Machine-learning estimates (not first-principles results).

At the ML-r²SCAN+U level, MoCuNaO4Cl (P2_1/m) shows a mh* of 8.9 m_e.

At the ML-DFT-r2SCAN level, a (111) slab of SbSc3S6 (Ia-3) shows an ionization potential (IP) of 5.61 eV.

At the ML-r²SCAN+rVV10 level, a Li3As(0001)/RbI(100) stack (remark: this method failed a lab check) shows a work of separation of 0.38 J m⁻².

According to ML-DFT-r2SCAN, ScZrZn2 intermetallic (P4/mmm) has a shear elastic modulus of 48.2 GPa.

At the ML-r²SCAN+U+rVV10 level, the francium nickel chloride FrNiCl3 (P6_3/mmc) (for T = 300 K) shows a lattice thermal conductivity without isotope scattering of 2.05 W m-1 K-1.

At the ML-DFT-r2SCAN level, a (100) slab of iridium germanide Ir2Ge9 (P2_1/c) shows an E_ads(F) from r2SCAN of -0.80 eV.

At the ML model of a dielectric-dependent hybrid + spin-orbit coupling level, the β-AlIn0.25Ga0.75O3/β-Al1.25In0.25Ga0.5O3 interface grown on β-Ga2O3(−201) (remark: this method failed a lab check) shows a CBO (β-Al1.25In0.25Ga0.5O3 − β-AlIn0.25Ga0.75O3) of 0.14 eV.

According to ML-r²SCAN+rVV10 with HSE06 band edges, the AuAl2(111)–ML PtTe2 interface (remark: this method failed a lab check) has an electron Schottky barrier of 0.79 eV.